Estimated by a model fitted to DFT

Within surrogate r2SCAN+rVV10, CrB-type NiB(111) on a rhombohedral NaLuS₂(101̄4) substrate (remark: this method failed a lab check: work of separation) is found to have a work of separation of 0.73 J/m².
Within surrogate r2SCAN+rVV10, hexagonal Dy(101̄0) on an orthorhombic ZrPtGe(100) substrate is found to have a work of separation of 3.38 J/m².
cubic CsF(100) on a tetragonal AgIn₅Se₈(001) substrate was studied in surrogate r2SCAN+rVV10, where its work of separation equals 0.32 J/m².
Within surrogate r2SCAN+rVV10, I4/mmm NbGa3(112) on Pnma LaBO3(100) (remark: this method failed a lab check: work of separation) is found to have a work of separation of 1.04 J/m².
Within surrogate r2SCAN+rVV10, Fm-3m Al(111) on P4/nmm Bi2OS2(001) (remark: this method failed a lab check: work of separation) is found to have a work of separation of 0.61 J/m².
Within surrogate r2SCAN+rVV10, β-BiF₃(010) on a monoclinic SrAl₄O₇(001) substrate is found to have a work of separation of 1.78 J/m².
Nb₂C(011̄2) with a Ce(111) overlayer was studied in surrogate r2SCAN+rVV10 (remark: this method has passed no lab check, and failed one on pairs that react), where its work of separation equals 2.92 J/m².
cubic MgAu(110) on a monoclinic La₂SiO₅(010) substrate was studied in surrogate r2SCAN+rVV10 (remark: this method failed a lab check: work of separation), where its work of separation equals 0.91 J/m².
Sr₂TiO₄(001) with a CuAu(101) overlayer was studied in surrogate r2SCAN+rVV10 (remark: this method failed a lab check: a work of adhesion's change between two substrates), where its work of separation equals 0.89 J/m².
Pm-3m YbPd(111) on Immm RbO(001) was studied in surrogate r2SCAN+rVV10 (remark: this method failed a lab check: work of separation), where its work of separation equals 0.4 J/m².
Within surrogate r2SCAN+rVV10, Cu3Au-type VIr₃(110) on a monoclinic Y₂MoO₆(010) substrate (remark: this method failed a lab check: work of separation) is found to have a work of separation of 2.33 J/m².
orthorhombic LaOS(201) on a cubic ZrO₂(111) substrate was studied in surrogate r2SCAN+rVV10, where its work of separation equals 1.07 J/m².